- amorphous La30.1Zn12.3O57.5: ML-DFT-r2SCAN (remark: a learned potential made the glass) static dielectric constant 23.6
- amorphous Sn13.1In12.8Zr9.6O64.5: ML-DFT-r2SCAN (remark: a learned potential made the glass) static dielectric constant 17.1
- amorphous Si17.5P8.6B6.9O66.9: ML-DFT-r2SCAN (remark: a learned potential made the glass) static dielectric constant 4.03
- amorphous germanium-selenium-sulfur (8 at.% Ge, 83 at.% Se and 9 at.% S): ML-DFT-r2SCAN (remark: a learned potential made the glass) static dielectric constant 7.7
- amorphous Mo65Si22Ge13 oxide: ML-DFT-r2SCAN (remark: a learned potential made the glass) static dielectric constant 8.8
- amorphous Hf16.5Si13Sr5.6O64.8: ML-DFT-r2SCAN (remark: a learned potential made the glass) static dielectric constant 11.2
- amorphous Al14.7Hf11.9Mg9.9B3.2O60.4: ML-DFT-r2SCAN (remark: a learned potential made the glass) static dielectric constant 11.9
- amorphous Bi46Te19Se35: ML-DFT-r2SCAN (remark: a learned potential made the glass) static dielectric constant 33.8
- amorphous zirconium-silicon-nitrogen (7 at.% Zr, 32 at.% Si and 61 at.% N, density 2.811 g/cm³): ML-DFT-r2SCAN (remark: a learned potential made the glass) static dielectric constant 9.4
- amorphous Zr23.2Ti9.1Bi1.3O66.4: ML-DFT-r2SCAN (remark: a learned potential made the glass) static dielectric constant 25.4
- amorphous Bi56Si30B14 oxide: ML-DFT-r2SCAN (remark: a learned potential made the glass) static dielectric constant 16.3
- amorphous Si89Hf11 oxide: ML-DFT-r2SCAN (remark: a learned potential made the glass) static dielectric constant 4.54
- amorphous Ti28.3Nb3.3Pb1.7O66.7: ML-DFT-r2SCAN (remark: a learned potential made the glass) static dielectric constant 32.3
- amorphous Bi19Zr17.5O63.5: ML-DFT-r2SCAN (remark: a learned potential made the glass) static dielectric constant 25.4
- amorphous Al0.83Zr0.17O0.634N0.634: ML-DFT-r2SCAN (remark: a learned potential made the glass) static dielectric constant 12.5
- amorphous Si35.5Zr2.7O32.8N29.1: ML-DFT-r2SCAN (remark: a learned potential made the glass) static dielectric constant 6.89
- amorphous tungsten-selenium-sulfur (12 at.% W, 78 at.% Se and 10 at.% S): ML-DFT-r2SCAN (remark: a learned potential made the glass) static dielectric constant 9.0
- amorphous Ge15.4Al9.4Zr6.6Si3.5O65.1: ML-DFT-r2SCAN (remark: a learned potential made the glass) static dielectric constant 9.2
- amorphous Mg18.3Sc12.9Si10.4O58.4: ML-DFT-r2SCAN (remark: a learned potential made the glass) static dielectric constant 11.2
- amorphous Si25.5Y8.4Al1O65.1: ML-DFT-r2SCAN (remark: a learned potential made the glass) static dielectric constant 6.75
- amorphous La30.3Zr4.6Si3.5O61.6: ML-DFT-r2SCAN (remark: a learned potential made the glass) static dielectric constant 24.6
- amorphous In13.5Ta10.8Sn9.5O66.2: ML-DFT-r2SCAN (remark: a learned potential made the glass) static dielectric constant 16.6
- amorphous antimony-phosphorus-tellurium-selenium (7 at.% Sb, 46 at.% P, 38 at.% Te and 9 at.% Se): ML-DFT-r2SCAN (remark: a learned potential made the glass) static dielectric constant 25.5
- amorphous germanium-antimony-tellurium-selenium (15 at.% Ge, 43 at.% Sb, 25 at.% Te and 17 at.% Se): ML-DFT-r2SCAN (remark: a learned potential made the glass) static dielectric constant 37.4
- amorphous In64Ga27Ag9 oxide: ML-DFT-r2SCAN (remark: a learned potential made the glass) static dielectric constant 15.3
- amorphous Al22.9Si14.3Hf6O20.4N36.3: ML-DFT-r2SCAN (remark: a learned potential made the glass) static dielectric constant 11.1
- amorphous Ga87Zr7Zn6 oxide: ML-DFT-r2SCAN (remark: a learned potential made the glass) static dielectric constant 12.1
- amorphous Zn31Ga27Sn26Al16 oxide: ML-DFT-r2SCAN (remark: a learned potential made the glass) static dielectric constant 12.6
- amorphous germanium-tellurium-selenium-sulfur (17 at.% Ge, 20 at.% Te, 5 at.% Se and 58 at.% S): ML-DFT-r2SCAN (remark: a learned potential made the glass) static dielectric constant 9.4
- amorphous Hf89Ti11 oxynitride with 50% N: ML-DFT-r2SCAN (remark: a learned potential made the glass) static dielectric constant 26.0
- amorphous Sb72B28 oxynitride with 37% N: ML-DFT-r2SCAN (remark: a learned potential made the glass) static dielectric constant 19.8
- amorphous La30.6Zr3.4Nb3.8O62.2: ML-DFT-r2SCAN (remark: a learned potential made the glass) static dielectric constant 26.3